These calculated values have been blurred a little, so none is exact

| Crystal | Space group | System | Theory | Remark | Result |
|---|---|---|---|---|---|
| monoclinic ZrO2 | - | N in place of one O atom paired with a H_i interstitial | approximate HSE06 | N_O–H_i(+6) may not be converged | binding energy (positive if they attract) (N_O(+5) + H_i(+1) → N_O–H_i(+6)) -0.41 eV |
| monoclinic HfO2 | P21/c | first-neighbour pair formed by the Ca_Hf substitutional defect and Si substituting for Hf | approximate HSE06 | the host may rearrange around Ca_Hf–Si_Hf(+1); a lower state of Ca_Hf–Si_Hf(+1) may be missing; the host may rearrange around Ca_Hf(0) | Fermi-level-dependent binding energy at the host's own trapped hole's level 1.47 eV |
| wurtzite GaN | P63mc | substitutional Al on the Ga site paired with C occupying one Ga site at nearest-neighbour distance | approximate HSE06 | - | binding energy (positive if they attract) (Al_Ga(0) + C_Ga(+2) → Al_Ga–C_Ga(+2)) -0.07 eV |
| α-Al2O3 | R-3c | complex of the Ca-on-Al substitution and C at a site normally held by Al at nearest-neighbour separation | approximate HSE06 | C_Al–Ca_Al(-4) has rearranged away from the named sites; the host may rearrange around C_Al–Ca_Al(-4); C_Al–Ca_Al(-4) may not be converged | thermodynamic charge transition level (-3/-4) from the valence band 6.58 eV |